These calculated values have been blurred a little, so none is exact.

We report the approximate r²SCAN with HSE06 band edges n-SBH for Hf2Ga on Si(110) (remark: this method failed its lab check) as 0.12 eV.
We consider S substituting for Si in the film (site 8, 5 Ti and 3 Si neighbors) of the amorphous Ti₀.₅₀Si₀.₅₀/Si contact (wide sample 9), for which the approximate r²SCAN (VASP, relaxed, k points: 3) electron injection barrier shift is about 0.15 eV.
Approximate r2SCAN | molybdenum containing dissolved oxygen at 900 kelvin | Gibbs energy of GB segregation | about -2.73 eV
Checked the approximate HSE06 metastable (2+/3+) charge transition level below the CBM for the N_O–Al_Sn complex in rutile SnO₂ (remark: Al_Sn–N_O(+3) has rearranged away from the named sites) and got 0.7 eV.
The table lists the approximate r2SCAN E_seg (relative to bulk AlAs) for indium sitting on aluminum or gallium sites where the AlAs layer meets the underlying GaAs(001) (1.56×10¹⁴ per cm²) as about 0.04 eV.
Entry for Si(111) with a RhIn overlayer (remark: this method failed its lab check): approximate r²SCAN with HSE06 band edges p-SBH = 0.52 eV.
